Estimated by a model fitted to DFT

ML-estimated r2SCAN predicts that the -1 state of Sb(i) in Ge (diamond-cubic) has a migration enthalpy of 0.91 eV.
ML-predicted HSE06 predicts that Be_int [+2] in ZrSiO4 (zircon-type) has a migration barrier of 0.42 eV.
ML-estimated r2SCAN predicts that substitutional Mg on the Ta sublattice diffusing with a Ta vacancy in bcc Ta has a hopping barrier for long-range diffusion of 0.79 eV.
ML-r2SCAN predicts that Zr on N moving with a neighbouring V_N in TiN [Fm-3m] (rock-salt) has a migration barrier of 3.72 eV.